Estimated by a model fitted to DFT

## TbMg(100) (Pm-3m)/Mo(100) (Im-3m)
surrogate r2SCAN+rVV10 results
work of separation (WoS): 3.31 J/m²

## TiB(101) (Pnma)/As2S3(010) (P2_1/c)
surrogate r2SCAN+rVV10 results
remark: this method failed a lab check: work of separation
work of separation (WoS): 3.77 J/m²

## P6/mmm YSi2(11-20) on Cmcm LaRh(001)
surrogate r2SCAN+rVV10 results
work of separation (WoS): 2.34 J/m²

## NbSb2(20-1) (C2/m)/TaB2(10-11) (P6/mmm)
surrogate r2SCAN+rVV10 results
work of separation (WoS): 1.61 J/m²

## P4/nmm CuMnAs(100) on Fm-3m LaH2(110)
surrogate r2SCAN+rVV10 results
work of separation (WoS): 1.45 J/m²

## TmIn3(111) (Pm-3m)/NiSb2(010) (Pnnm)
surrogate r2SCAN+rVV10 results
work of separation (WoS): 1.37 J/m²

## Hf3Al3C5(0001) (P6_3/mmc)/CdS(110) (F-43m)
surrogate r2SCAN+rVV10 results
remark: this method failed a lab check: work of separation
work of separation (WoS): 1.72 J/m²

## Ca(001) on Si-ended RuSi(111) (caesium chloride structure)
surrogate r2SCAN+rVV10 results
remark: this method has passed no lab check, and failed one on pairs that react
interfacial cleavage energy: 2.86 J/m²